crystal & space group & theory & electronic density of states at the Fermi level N(E$_F$) [per eV per atom] \\
\hline
Ba2MgRh3Ga4 & P-4m2 & ML-r²SCAN & 0.61 \\